Properties predicted by machine learning for possibly hypothetical materials (not first-principles results)

1. Ga1 Nb3 Ni2 (Fmm2): ML-DFT (r2SCAN) G 85 GPa
2. amorphous Sb₀.₂₄Te₀.₃₈S₀.₃₈: ML-r2SCAN with HSE06's shift (remark: a learned potential made the glass; this method failed a lab check) predicted Tauc gap energy E_T 0.81 eV
3. fcc Rh, ruthenium dissolved at low concentration: ML-DFT (r2SCAN) solution energy relative to the elemental solute 0.11 eV
4. ML phosphorene/Ru(0001) interface: ML-r2SCAN+rVV10 with HSE06 band edges (remark: this method failed a lab check) n-type Schottky barrier height 0.51 eV